All values below are estimates from a machine-learned model of what the named method would give, not calculations or measurements. Some random noise has been added.

Entry for one O atom in place of a host Si atom and Se at a site normally held by Si side by side in Si: estimated HSE06 pair binding energy (neutral charge states, negative if unbound) = about 2.3 eV.
Within estimated r2SCAN, the relaxed interfacial work of separation for the Nb(110)-on-TiAl-ended Ti3AlC(111) (antiperovskite structure) interface carrying S at an areal density of 8.9 nm^-2 (remark: not checked against measurements) comes to 2.4 J/m².
The estimated r2SCAN data give the segregation energy (negative when the best interface site is more stable than a site inside the semiconductor) for interstitial vanadium at the interface of Os (hcp) on SiGe(001) (remark: an idealized interface) as -2.5 eV.
As for an interface between HfSn (relaxed from COD 2310242) and Si(001) containing a substitutional Al atom (remark: an idealized interface), the solute segregation energy (energy with the dopant at its preferred interface site less that with it in the semiconductor) with estimated r2SCAN comes out at -1.1 eV.
For a film of Cu3Au(111) on tetragonal zirconia-type ZrO2(101) with 5.9 atoms/nm² of F at the interface (remark: this method failed a lab check: a work of adhesion's change between two substrates), the interfacial work of separation expected from estimated r2SCAN+rVV10 is 1.3 J/m2.
The segregation energy (energy change on moving the dopant from inside the semiconductor to its most stable interface site) for a single Mg atom replacing Ge at the boundary between Ge(001) and a film of amorphous Ga2O3 (remark: an idealized interface; a learned potential made the glass), according to estimated r2SCAN, is -2.4 eV.
What does estimated r2SCAN give for the segregation energy (minimum dopant energy over interface sites minus its energy within the semiconductor) of an interstitial Al atom at the interface of ErS (relaxed from COD 1527342) on Si(111) (remark: an idealized interface)? -2.4 eV.
For the impurity-modified work of separation of the Sn(100)/CaF2(111) (fluorite structure) stack with 1.1e15 atoms/cm² of S between the layers (remark: this method failed a lab check: a work of adhesion's change between two substrates), estimated r2SCAN+rVV10 yields 0.2 J/m2.
If you need the pair binding strength (energy by which the neutral pair lies below its separate neutral constituents) for Si containing substitutional Co and a single Ga atom replacing Si as nearest neighbours, estimated HSE06 gives about 0.5 eV.
The estimated HSE06 prediction for the pair binding strength (energy by which the neutral pair lies below its separate neutral constituents) of a pair of adjacent defects in θ-Al2O3 comprising the Ag_i defect and Hf at an interstitial site is 0.2 eV.
